A fitted model's guesses for materials that may not exist.

ML-r2SCAN predicts that amorphous Si0.77La0.23OxNy (N/(N+O) = 0.13) (remark: a learned potential made the glass) has a formation energy of -2.8 eV/atom.
ML-r2SCAN predicts that amorphous Mg0.39Sc0.32Y0.29OxNy (N/(N+O) = 0.25) (remark: a learned potential made the glass) has a formation energy of -2.7 eV/atom.
ML-r2SCAN gives amorphous Mg0.78Si0.16Ti0.06O1.22 (remark: a learned potential made the glass) a formation energy of -2.9 eV/atom.
ML-r2SCAN predicts that amorphous In0.59Si0.18Ca0.19Ti0.04O1.515 (remark: a learned potential made the glass) has a formation energy of -2.5 eV/atom.
ML-r2SCAN gives amorphous Ta0.58Al0.28La0.14O2.08 (remark: a learned potential made the glass) a formation energy of -3.1 eV/atom.
ML-r2SCAN+D3 gives amorphous Ga17Si20Te63 (remark: a learned potential made the glass) a formation energy of -0.1 eV/atom.
ML-r2SCAN+D3 gives amorphous Si16As17S48Ga19 (remark: a learned potential made the glass) a formation energy of -0.5 eV/atom.
ML-r2SCAN predicts that amorphous Si0.68Al0.16Y0.16O1.84 (remark: a learned potential made the glass) has a formation energy of -3.1 eV/atom.
ML-r2SCAN predicts that amorphous Sr0.47Al0.44Si0.09O1.31 (remark: a learned potential made the glass) has a formation energy of -3.2 eV/atom.
ML-r2SCAN+D3 predicts that amorphous Ge31Se8Te61 (remark: a learned potential made the glass) has a formation energy of 0.0 eV/atom.
ML-r2SCAN gives amorphous Si0.56Ta0.27La0.17OxNy (N/(N+O) = 0.4) (remark: a learned potential made the glass) a formation energy of -2.3 eV/atom.
ML-r2SCAN+D3 gives amorphous Ge38S48Si14 (remark: a learned potential made the glass) a formation energy of -0.3 eV/atom.